Neither calculated nor measured, every value below is a machine-learned model's estimate of what the named method would find. Some random noise has been added.

Note on tellurium on the Si sublattice in the interfacial region of amorphous hafnium titanate/silicon(001) (remark: an idealized interface; a learned potential made the glass): interface segregation energy (lowest-energy interface site minus semiconductor bulk site) with ML-predicted DFT-r2SCAN is -1.2 eV.
The ML-predicted DFT-r2SCAN solute segregation energy (energy with the dopant at its preferred interface site less that with it in the semiconductor) for a single oxygen interstitial sitting between the trivanadium silicide film and the silicon(110) surface (remark: an idealized interface) is about -0.24 eV.
As for the hafnium interstitial in the interfacial region of amorphous Ta0.7La0.3O2.2/silicon(001) (remark: an idealized interface; a learned potential made the glass), the energy of segregation (dopant at the optimal interface site minus dopant in the semiconductor) with ML-predicted DFT-r2SCAN comes out at about -4.22 eV.
This section concerns the lithium interstitial at the plane of contact between amorphous Hf0.7Ga0.3O1.85 and SiGe3(001) (remark: an idealized interface; a learned potential made the glass), whose segregation energy (energy change on moving the dopant from inside the semiconductor to its most stable interface site) in ML-predicted DFT-r2SCAN is about -2.5 eV.
Going by ML-predicted DFT-r2SCAN, the solute segregation energy (energy with the dopant at its preferred interface site less that with it in the semiconductor) for yttrium (hcp) on germanium(111) with the ruthenium interstitial at the interface (remark: an idealized interface) should be -2.02 eV.
With exchange and correlation described by ML-predicted DFT-r2SCAN, the dopant segregation energy (positive if the dopant prefers the semiconductor interior to every interface site) for the VIr3 (relaxed from COD 1538096)/silicon(111) heterointerface hosting a single carbon atom replacing Si (remark: an idealized interface) is -0.4 eV.
Note on the In_Ge substitutional defect sitting between the Lu5Si3 film and the germanium(001) surface (remark: an idealized interface): bulk-to-interface transfer energy (dopant energy at the best interface site minus that in the semiconductor) with ML-predicted DFT-r2SCAN is -1.0 eV.
Within ML-predicted DFT-r2SCAN, the dopant segregation energy (positive if the dopant prefers the semiconductor interior to every interface site) for zinc substituting for Si at the amorphous Hf2La2O7/silicon(001) interface (remark: an idealized interface; a learned potential made the glass) comes to 0.1 eV.
For a system consisting of one tungsten atom in an interstitial position at the junction of ScAg (relaxed from COD 1509537) and silicon(110) (remark: an idealized interface), the ML-predicted DFT-r2SCAN dopant segregation energy is -2.5 eV.
If you need the interfacial segregation energy for an interstitial nitrogen atom at the rhodium silicide/germanium(001) interface (remark: an idealized interface), ML-predicted DFT-r2SCAN gives about -2.5 eV.
ML-predicted DFT-r2SCAN segregation energy for tellurium at a site normally held by Si where cobalt meets silicon(001) (remark: an idealized interface): -1.6 eV.
In the case of bismuth on silicon(001) with substitutional arsenic at the interface (remark: an idealized interface), the segregation energy per dopant atom from ML-predicted DFT-r2SCAN is about -0.9 eV.
The ML-predicted DFT-r2SCAN result for the segregation energy (dopant energy at the best interface site minus that inside the semiconductor) of carbon occupying one Si site at the boundary between silicon(111) and a film of LaNi3 (relaxed from COD 1539220) (remark: an idealized interface) is -0.58 eV.
In the case of a single indium atom replacing Si at an interface site in the WNi4/silicon(110) stack (remark: an idealized interface), the segregation energy from ML-predicted DFT-r2SCAN is -1.3 eV.
System: the P_Si substitutional defect sitting between the vanadium disilicide film and the silicon(110) surface (remark: an idealized interface); functional: ML-predicted DFT-r2SCAN; energy of segregation (dopant at the optimal interface site minus dopant in the semiconductor): about -0.8 eV.
System: interstitial zirconium at the interface between tantalum hemicarbide and silicon(001) (remark: an idealized interface); functional: ML-predicted DFT-r2SCAN; interface segregation energy: -2.19 eV.
